Machine-learning estimates, not calculations

Calculations on the cubic TiIr3(110)/tetragonal W2B(101) interface with ML-predicted r2SCAN+rVV10 yield a W_sep of 6.99 J m⁻².
Calculations on the ε-Ni3N(0001)/cubic LaH2(111) interface with ML-predicted r2SCAN+rVV10 yield a W_sep of 2.87 J m⁻².
With ML-predicted r2SCAN+rVV10, we obtain for the orthorhombic TiGe2(111)/tetragonal PtS(101) interface (remark: this method failed a lab check: work of separation) a W_sep of 1.68 J m⁻².
With ML-predicted r2SCAN+rVV10, we obtain for the tetragonal MnIr(112)/rhombohedral BiAlO3(11-20) interface (remark: this method failed a lab check: work of separation) a W_sep of 2.52 J m⁻².
Calculations on the tetragonal Sn(100)/α-V3S(110) interface with ML-predicted r2SCAN+rVV10 yield a W_sep of 1.93 J m⁻².
Calculations on the cubic Ni3Ge(100)/cubic PbTiO3(100) interface with ML-predicted r2SCAN+rVV10 (remark: this method failed a lab check: work of separation) yield a W_sep of 2.56 J m⁻².
Calculations on the tetragonal AgAlSe2(110)/half-Heusler YPtSb(110) interface with ML-predicted r2SCAN+rVV10 yield a W_sep of 1.13 J m⁻².
Calculations on the trigonal ZrTe2(0001)/wurtzite-stannite Cu2CdSiS4(110) interface with ML-predicted r2SCAN+rVV10 (remark: this method failed a lab check: work of separation) yield a W_sep of 0.24 J m⁻².
With ML-predicted r2SCAN+rVV10, we obtain for the double perovskite Ca3WO6(10-1)/cubic CuBr(110) interface a W_sep of 0.78 J m⁻².
Calculations on the hexagonal Nb3Se4(10-10)/cubic ThN(100) interface with ML-predicted r2SCAN+rVV10 yield a W_sep of 1.53 J m⁻².
With ML-predicted r2SCAN+rVV10, we obtain for the hexagonal NbAu2(10-10)/orthorhombic Li2PdO2(011) interface (remark: this method failed a lab check: work of separation) a W_sep of 2.99 J m⁻².
With ML-predicted r2SCAN+rVV10, we obtain for the hexagonal Ho(10-10)/orthorhombic IrSi(011) interface a W_sep of 4.11 J m⁻².
With ML-predicted r2SCAN+rVV10, we obtain for the anti-ThCr2Si2-type Gd2BiO2(001)/cubic Cu3NbSe4(110) interface (remark: this method failed a lab check: work of separation) a W_sep of 1.75 J m⁻².
Calculations on the orthorhombic Pt3Ge2(100)/cubic Mo3Si(110) interface with ML-predicted r2SCAN+rVV10 yield a W_sep of 4.17 J m⁻².
Calculations on Zr(0001)/Al-terminated Ti2AlN(0001) with ML-predicted r2SCAN+rVV10 (remark: this method has passed no lab check, and failed one on pairs that react) yield a W_sep of 3.41 J m⁻².
With ML-predicted r2SCAN+rVV10, we obtain for the CrVO4-type InVO4(010)/trigonal CaZn2P2(0001) interface a W_sep of 0.79 J m⁻².
Calculations on the monoclinic TaSe3(10-2)/NaCl-type LiI(110) interface with ML-predicted r2SCAN+rVV10 (remark: this method failed a lab check: work of separation) yield a W_sep of 0.22 J m⁻².
Calculations on the trigonal Cs2PtC2(11-20)/rhombohedral CsICl2(01-12) interface with ML-predicted r2SCAN+rVV10 yield a W_sep of 0.41 J m⁻².
Calculations on the GdFeO3-type SrRuO3(010)/cubic LaN(100) interface with ML-predicted r2SCAN+rVV10 (remark: this method failed a lab check: work of separation) yield a W_sep of 4.47 J m⁻².
With ML-predicted r2SCAN+rVV10, we obtain for the rhombohedral RbLaO2(10-14)/hexagonal GaN(11-20) interface a W_sep of 1.58 J m⁻².
Calculations on the cubic BaF2(110)/rhombohedral TlBiTe2(10-14) interface with ML-predicted r2SCAN+rVV10 yield a W_sep of 0.43 J m⁻².
Calculations on the rhombohedral B6P(01-12)/γ-Mg2GeO4(111) interface with ML-predicted r2SCAN+rVV10 yield a W_sep of 3.52 J m⁻².
Calculations on the cubic NbC(100)/rhombohedral Ga3PO7(11-20) interface with ML-predicted r2SCAN+rVV10 (remark: this method failed a lab check: work of separation) yield a W_sep of 1.63 J m⁻².
Calculations on R-3m Pt2Te3(0001) on I4/mcm Hf2Si(101) with ML-predicted r2SCAN+rVV10 yield a W_sep of 1.52 J m⁻².
With ML-predicted r2SCAN+rVV10, we obtain for I4/mmm Pa(101) on P63/mmc Hf(0001) a W_sep of 3.59 J m⁻².
Calculations on I4/mmm Pt2Si(100) on Fddd SrN6(011) with ML-predicted r2SCAN+rVV10 (remark: this method failed a lab check: work of separation) yield a W_sep of 0.59 J m⁻².
Calculations on the CrB-type NiB(110)/hexagonal ZnS(10-10) interface with ML-predicted r2SCAN+rVV10 (remark: this method failed a lab check: work of separation) yield a W_sep of 1.43 J m⁻².
Calculations on P63/mmc Hf(10-10) on P63/mmc Ti2GaN(10-11) with ML-predicted r2SCAN+rVV10 yield a W_sep of 3.62 J m⁻².
With ML-predicted r2SCAN+rVV10, we obtain for the delafossite PtCoO2(11-20)/tetragonal Mn2Au(110) interface a W_sep of 2.83 J m⁻².
With ML-predicted r2SCAN+rVV10, we obtain for the orthorhombic K2SO4(100)/cubic NaCl(110) interface a W_sep of 0.39 J m⁻².
Calculations on the cubic SrTl(100)/orthorhombic LaRh(010) interface with ML-predicted r2SCAN+rVV10 yield a W_sep of 1.89 J m⁻².
With ML-predicted r2SCAN+rVV10, we obtain for Pm-3n V3Si(111) on P63/mmc BN(0001) (remark: this method failed a lab check: work of separation) a W_sep of 0.97 J m⁻².